Properties predicted by machine learning for possibly hypothetical materials (not first-principles results):

When K2Mn2PtIO12 (P312, #149) is calculated with ML-DFT-r2SCAN, the r2SCAN-calculated ε_inf is 4.67.